Machine-learning estimates, not calculations

The Al_In–Sr_In pair in cubic In2O3 was studied in surrogate HSE06 hybrid DFT (remark: shallow levels aren't counted), where its (0/1+) thermodynamic transition level above the valence band edge equals 0.51 eV.
Within ML-predicted HSE06 hybrid DFT, the Be_C–Hf_C pair in 4H-SiC (remark: shallow levels aren't counted) is found to have a (2−/1−) thermodynamic transition level above the valence band edge of 2.59 eV.
The I_O–Vac_O pair in sinoite (Si2N2O) was studied in ML-estimated HSE06 hybrid DFT (remark: shallow levels aren't counted), where its (2−/1−) thermodynamic transition level above the valence band edge equals 6.1 eV.
The I_O–Vac_O pair in α-Al2O3 was studied in ML-predicted HSE06 hybrid DFT (remark: shallow levels aren't counted), where its acceptor ionization energy (1−/0) equals 6.86 eV.
Within ML-HSE06 hybrid DFT, silicon incorporated on the nitrogen sublattice next to vanadium in an interstitial position in wurtzite AlN (remark: shallow levels aren't counted) is found to have an acceptor ionization energy (1−/0) of 4.95 eV.
Within ML-predicted HSE06 hybrid DFT, the In_Zr–La_Zr pair in monoclinic ZrO2 (remark: shallow levels aren't counted) is found to have a (2−/0) thermodynamic transition level above the valence band edge of 1.31 eV.
Within ML-HSE06 hybrid DFT, interstitial Li next to interstitial Mn in beta-Ga2O3 (C2/m) (remark: shallow levels aren't counted) is found to have a (2+/3+) thermodynamic transition level above the valence band edge of 2.23 eV.
The Ba_Hf–P_O pair in monoclinic HfO2 was studied in ML-estimated HSE06 hybrid DFT (remark: shallow levels aren't counted), where its (1+/3+) thermodynamic transition level above the valence band edge equals 2.58 eV.